| compound | symmetry | theory | result |
|---|---|---|---|
| AlGa$_{2}$MgZn | P3m1, #156 | ML-r²SCAN | real part of the dielectric function at 633 nm -22.3 |
| F$_{3}$HK$_{2}$ | Immm, #71 | ML-r2SCAN+rVV10 shifted to the HSE06 gap | static refractive index n(0) 1.370 |
| PSc$_{8}$Si$_{3}$Sn$_{4}$ | R-3m, #166 | ML-r²SCAN | total solar absorptance of an opaque surface 48.2 % |
| Mg3Ir3Cu2C | P-62m | ML-r²SCAN | luminous transmittance of a 10 nm thick film 24.9 % |
| LaAlAg2 | P4/mmm | ML-r²SCAN | Debye temperature 213 K |
| CN$_{2}$U$_{2}$ | P-3m1, #164 | ML-r²SCAN | electronic DOS at the Fermi energy 0.639 per eV per atom |
| Au$_{15}$Cu$_{2}$FeZn$_{2}$ | P4/mmm, #123 | ML-r²SCAN | saturation magnetic polarisation J$_{s}$ 0.020 T |
| HfMo$_{2}$O$_{8}$ (hafnium molybdate) | P-3m1, #164 | ML-r²SCAN | hole effective mass along c 6.0 m_0 |